{"formula": "amorphous silicon aluminum tantalum oxynitride (Si0.42Al0.32Ta0.26O1.026N0.629)", "xc": "ML-r2SCAN", "remark": "a learned potential made the glass", "predicted bandgap energy with band tails included [eV]": 2.62}